Surrogate-model predictions

Crystal; Symmetry; Case; Theory; Remark; Result
CdTe; -; interstitial calcium (Ca_i) diffusion, charge state +2; ML-HSE06; -; migration barrier 0.91 eV
monoclinic HfO2; P21/c; complex formed by a tantalum-for-hafnium substitution and a silicon-for-oxygen substitution; estimated HSE06; -; binding energy of the complex (Fermi level at the host's own trapped hole's level, positive if bound) -1.27 eV
InGaZnO4; P2/m; interstitial hydrogen (H_i) diffusion, ordered crystalline, charge state -1; ML-predicted HSE06; -; migration barrier 0.84 eV
AlN; -; complex formed by interstitial nitrogen and an arsenic-for-nitrogen substitution; estimated HSE06; -; binding energy of the complex (Fermi energy at the conduction band edge, positive if bound) 0.45 eV
ZnSe; -; diffusion of the C_Se-V_Se complex, charge state +2; estimated r²SCAN; -; migration barrier 1.64 eV
hafnon (HfSiO4); -; complex formed by a tungsten-for-hafnium substitution and a boron-for-silicon substitution; estimated HSE06; shallow levels aren't counted; transition level (4−/5−) below E_c 0.02 eV
Si; -; complex formed by the cobalt interstitial and a platinum substitutional; ML-estimated HSE06; shallow levels aren't counted; donor level (+/0) above E_v 0.48 eV
GaN; -; complex formed by a sulfur-for-nitrogen substitution and a molybdenum-for-gallium substitution; estimated HSE06; -; binding energy of the complex (Fermi energy at the conduction band edge, positive if bound) 0.51 eV
α-quartz SiO2; P3221; complex formed by a silicon-site vacancy and a magnesium-for-silicon substitution; surrogate HSE06; -; binding energy of the complex ((Mg_Si-V_Si)^4- from Mg_Si^2- + V_Si^2-, positive if bound) -1.12 eV
zincblende SiGe; -; complex formed by the chromium interstitial and a gallium-for-silicon substitution, long-range-ordered alloy; estimated HSE06; -; binding energy of the complex ((Ga_Si-Cr_i)^0 from Ga_Si^- + Cr_i^+, positive if bound) 0.48 eV
α-Al2O3; -; complex formed by the lithium interstitial and the hydrogen interstitial; estimated HSE06; shallow levels aren't counted; transition level (2+/0) above E_v 4.89 eV
3C-SiC; F-43m; complex formed by a chlorine-for-carbon substitution and a boron-for-carbon substitution; surrogate HSE06; -; binding energy of the complex (Fermi energy at the conduction band edge, positive if bound) 0.81 eV
β-Si3N4; P63/m; Fe on Si's site next to interstitial Li; surrogate HSE06; shallow levels aren't counted; acceptor level (0/−) below E_c 2.87 eV
2H-MoS2; -; complex formed by a silicon-for-molybdenum substitution and a hafnium-for-molybdenum substitution; ML-predicted HSE06; shallow levels aren't counted; acceptor level (0/−) above E_v 0.05 eV
diamond (C); -; complex formed by the fluorine interstitial and interstitial carbon; estimated HSE06; shallow levels aren't counted; acceptor level (0/−) above E_v 2.34 eV
TiO2; P42/mnm; diffusion of the Fe_Ti-V_Ti complex, rutile, charge state 0; ML-predicted r²SCAN; -; migration barrier 2.03 eV
CaF2; Fm-3m; interstitial lanthanum (La_i) diffusion, fluorite-type, charge state +3; ML-r²SCAN; -; migration barrier 2.75 eV
beta-Ga2O3; C2/m; complex formed by the vanadium interstitial and the sodium interstitial; estimated HSE06; shallow levels aren't counted; transition level (4+/3+) above E_v 1.62 eV
BN; F-43m; complex formed by the copper interstitial and a molybdenum-for-boron substitution; surrogate HSE06; -; binding energy of the complex ((Mo_B-Cu_i)^2+ from Mo_B^+ + Cu_i^+, positive if bound) 0.21 eV
SrTiO3; I4/mcm; As migration by the vacancy mechanism, tetragonal, on O's site, paired with a vacancy of O, charge +1; ML-HSE06; -; migration barrier 1.34 eV
cubic Y2O3; Ia-3; complex formed by the sodium interstitial and a zinc-for-yttrium substitution; ML-estimated HSE06; -; binding energy of the complex ((Zn_Y-Na_i)^2+ from Zn_Y^+ + Na_i^+, positive if bound) 0.38 eV
YOF; R-3m; interstitial arsenic (As_i) diffusion, rhombohedral, charge state -1; ML-HSE06; -; migration barrier 1.16 eV
HfZrO4; Pc; complex formed by a tantalum-for-hafnium substitution and a sulfur-for-oxygen substitution, long-range-ordered alloy; surrogate HSE06; -; binding energy of the complex (neutral pair from neutral constituents, positive if bound) 0.42 eV
2H-WSe2; -; complex formed by interstitial tungsten and a silicon-for-tungsten substitution; ML-estimated HSE06; -; binding energy of the complex ((Si_W-W_i)^0 from Si_W^2- + W_i^2+, positive if bound) 2.43 eV
InGaAs2; P-4m2; interstitial titanium (Ti_i) diffusion, ordered zinc-blende, charge state 0; surrogate HSE06; -; migration barrier 0.88 eV
rhombohedral LaAlO3; R-3c; complex formed by a phosphorus-for-aluminum substitution and a niobium-for-aluminum substitution; ML-predicted HSE06; -; binding energy of the complex ((Nb_Al-P_Al)^- from Nb_Al^0 + P_Al^-, positive if bound) 0.45 eV
In2O3; Ia-3; interstitial zirconium (Zr_i) diffusion, bixbyite, charge state +2; estimated r²SCAN; -; migration barrier 1.92 eV
ZrSiO4; I41/amd; interstitial gallium (Ga_i) diffusion, zircon-type, charge state +3; ML-estimated r²SCAN; -; migration barrier 0.3 eV
rutile GeO2; P42/mnm; Nb on Ge's site next to a vacancy of Ge; ML-estimated HSE06; -; binding energy of the complex (Fermi energy at mid-gap, positive if bound) 2.43 eV
cubic BAs; -; complex formed by the lithium interstitial and a calcium-for-boron substitution; ML-HSE06; shallow levels aren't counted; donor level (+/0) above E_v 0.12 eV
InP; -; complex formed by an iron-for-indium substitution and an aluminum-for-indium substitution; estimated HSE06; -; binding energy of the complex ((Al_In-Fe_In)^- from Al_In^0 + Fe_In^-, positive if bound) -0.04 eV
ZnO; -; complex formed by the carbon interstitial and a sodium-for-zinc substitution; estimated HSE06; -; binding energy of the complex ((Na_Zn-C_i)^- from Na_Zn^- + C_i^0, positive if bound) 0.38 eV